Machine-learning estimates, not calculations

Ni(111) coating on BeO(11−20) (wurtzite type) | ML-estimated r²SCAN+rVV10 (remark: this method failed a lab check: a work of adhesion's change between two substrates) | ideal work of separation (W_sep): 0.91 J/m²
Fm-3m CoSi2(111)/P3_121 GeO2(10-10) junction | ML-estimated r²SCAN+rVV10 (remark: this method failed a lab check: work of separation) | separation work: 2.43 J/m²
P42/mnm RuO2(101) on Fd-3m LiZn(111) | ML-estimated r²SCAN+rVV10 | separation work: 2.2 J/m²
Pnma PtSi(100)/P4_2/nmc HfO2(001) junction | ML-estimated r²SCAN+rVV10 (remark: this method failed a lab check: work of separation) | separation work: 1.2 J/m²
Tl(0001) coating on Al2O3(0001) (corundum structure) | ML-estimated r²SCAN+rVV10 (remark: this method failed a lab check: a work of adhesion's change between two substrates) | ideal work of separation (W_sep): 0.64 J/m²
Pnma Nb2C(100)/Pnma AlO2H(100) junction | ML-estimated r²SCAN+rVV10 (remark: this method failed a lab check: work of separation) | separation work: 1.05 J/m²
Pmn21 Cu2CdGeS4(110) on P21/c Ba3P14(010) | ML-estimated r²SCAN+rVV10 | separation work: 0.6 J/m²
Pnma IrSi(010)/Cmcm NiB(010) junction | ML-estimated r²SCAN+rVV10 | separation work: 3.02 J/m²
R-3m Y2C(0001) on R-3c TeO3(01-12) | ML-estimated r²SCAN+rVV10 (remark: this method failed a lab check: work of separation) | separation work: 7.42 J/m²
P6_3/mmc Ru(10-10)/Fm-3m Au(100) junction | ML-estimated r²SCAN+rVV10 | separation work: 3.4 J/m²
CoAl(110) coating on Ti-terminated PbTiO3(100) (tetragonal perovskite type) | ML-estimated r²SCAN+rVV10 (remark: this method failed a lab check: a work of adhesion's change between two substrates) | ideal work of separation (W_sep): 1.95 J/m²
I4/mmm VNi3(001) on Fd-3m MgCu2(111) | ML-estimated r²SCAN+rVV10 | separation work: 3.91 J/m²
Fm-3m SrS(100)/Fddd InOF(011) junction | ML-estimated r²SCAN+rVV10 | separation work: 0.8 J/m²
P-6m2 WC(10-11)/P6_3/mmc NbSe2(0001) junction | ML-estimated r²SCAN+rVV10 | separation work: 1.93 J/m²
Fm-3m NdTe(100) on Pnma LaAsTe(101) | ML-estimated r²SCAN+rVV10 (remark: this method failed a lab check: work of separation) | separation work: 0.7 J/m²
Pm-3m ErMg(111) on P63/mmc Hf(0001) | ML-estimated r²SCAN+rVV10 | separation work: 2.79 J/m²
Pm-3m K3AuO(110)/Ama2 Sr2SnS4(010) junction | ML-estimated r²SCAN+rVV10 | separation work: 1 J/m²
P6_3/mcm Zr5Al3C(10-11)/I4/mmm Pa(101) junction | ML-estimated r²SCAN+rVV10 | separation work: 3.5 J/m²
Pnma MoGe2(001) on Fd-3m PrMg2(111) | ML-estimated r²SCAN+rVV10 | separation work: 2.74 J/m²
P6_3/mmc Tl(0001)/R-3m BaSiF6(11-20) junction | ML-estimated r²SCAN+rVV10 (remark: this method failed a lab check: work of separation) | separation work: 0.29 J/m²
Im-3m Nb(100)/Fd-3m YRh2(100) junction | ML-estimated r²SCAN+rVV10 | separation work: 4.51 J/m²
Cmcm NiB(010)/R-3m CuInO2(01-12) junction | ML-estimated r²SCAN+rVV10 (remark: this method failed a lab check: work of separation) | separation work: 1.43 J/m²
Fd-3m LaMg2(110)/Pm-3m VTc(110) junction | ML-estimated r²SCAN+rVV10 | separation work: 3.02 J/m²
P6_3/mmc Mg(10-10)/6H SiC(10-10) junction | ML-estimated r²SCAN+rVV10 (remark: this method failed a lab check: work of separation) | separation work: 2.92 J/m²